Estimates from a network trained on simulations for real and hypothetical materials (not calculations).

NaRe3Br10 (C2/m); ML-r2SCAN+rVV10; compression modulus 14.8 GPa
ZnSnO3 (R-3), Al on Zn's site, in the growth that favours it most; ML-r2SCAN with HSE06 band edges (remark: further charges may be stable); formation energy for E_F in the middle of the band gap -0.95 eV
hexagonal gallium nitride (11-20)/iridium (111), fit 4; ML-r2SCAN+rVV10 (remark: this method failed a lab check); W_sep 2.95 J/m^2
CaY2Se4 (Imm2, #44); ML-r2SCAN+rVV10; effective hole mass 0.75 mₑ
silicon–HgZnSe (18.75% Hg) heterointerface, coherently strained to (001)-oriented Ge; ML-HSE06 with spin–orbit coupling (remark: this method failed a lab check); conduction band discontinuity ΔE_c (positive if higher in Hg0.1875Zn0.8125Se) 0.35 eV
In0.4375Ga0.5625As/In0.125Al0.875Sb on GaSb(001); ML-HSE06 with spin–orbit coupling (remark: this method failed a lab check); conduction band discontinuity ΔE_c (positive if higher in In0.125Al0.875Sb) 1.31 eV
Zn3In2Se6 (Cm, #8), (001) face, from the bulk band edges; ML-HSE06; ionisation energy 5.88 eV
CuO2 (Pnma); ML-r2SCAN; compression modulus 118 GPa
Ca8Fe3CuP6O29 (I4/m, #87); ML-r2SCAN+U and HSE06; total (electronic + ionic) dielectric constant 14.0
Ga0.09Sb0.2Te0.31Se0.4 glass; an ML model of a learned potential; mass per unit volume 5.36 g/cm3
Sc3ZnCo6Au8 (P2/c, #13); ML-r2SCAN+rVV10; heat of formation -0.31 eV atom⁻¹
Y2Zr4O11 (Cm, #8), vacancy-mediated Y self-diffusion, ion charge: 2, path: the easiest; ML-r2SCAN on a learned potential's paths; migration energy 2.58 eV